## amorphous Te34Sb27Ga20Ge10Se9
ML-HSE06 results
remark: a learned potential made the glass
estimated gap without tail states: 1.4 eV

## amorphous Sb66S18Ge16
ML-r²SCAN+D3 results
remark: a learned potential made the glass
estimated gap without tail states: 1.1 eV

## amorphous Ga21As12Si8S48Se11
ML-r²SCAN+D3 results
remark: a learned potential made the glass
estimated gap without tail states: 2.1 eV

## amorphous Si0.75La0.25O1.1N0.52
ML-HSE06 results
remark: a learned potential made the glass
estimated gap with tail states: 4.4 eV

## amorphous Si0.77Ta0.23O1.51N0.4
ML-r²SCAN results
remark: a learned potential made the glass
estimated gap with tail states: 2.6 eV

## amorphous Se66Sc27Al7 oxynitride with 23% N
ML-HSE06 results
remark: a learned potential made the glass
estimated gap with tail states: 3.6 eV

## amorphous SiO2-Y2O3-TiO2 (molar ratio 70.6:17.6:11.8)
ML-HSE06 results
remark: a learned potential made the glass
estimated gap with tail states: 4.8 eV

## amorphous Al43Si34La23 oxide
ML-HSE06 results
remark: a learned potential made the glass
estimated gap with tail states: 5.6 eV

## amorphous Ge33As11S32Se24
ML-r²SCAN+D3 results
remark: a learned potential made the glass
estimated gap without tail states: 1.8 eV

## amorphous Si0.36Mg0.34Y0.22Ti0.08O0.96N0.39
ML-HSE06 results
remark: a learned potential made the glass
estimated gap with tail states: 3.7 eV

## amorphous Sc0.44Si0.31Y0.16Ti0.09O1.02N0.46
ML-HSE06 results
remark: a learned potential made the glass
estimated gap with tail states: 3.6 eV

## amorphous SiO2-SrO-TiO2 (molar ratio 45:31:24)
ML-HSE06 results
remark: a learned potential made the glass
estimated gap with tail states: 4.6 eV

## amorphous Te61Sb17Ga11Se7Ge4
ML-HSE06 results
remark: a learned potential made the glass
estimated gap without tail states: 1.3 eV

## amorphous As53La32Y15 oxide
ML-r²SCAN results
remark: a learned potential made the glass
estimated gap with tail states: 3.8 eV

## amorphous Si79Mg11Sc10 oxynitride with 20% N
ML-r²SCAN results
remark: a learned potential made the glass
estimated gap with tail states: 3.4 eV

## amorphous Al2O3-Ta2O5-La2O3 (molar ratio 49:31:20)
ML-HSE06 results
remark: a learned potential made the glass
estimated gap with tail states: 5.2 eV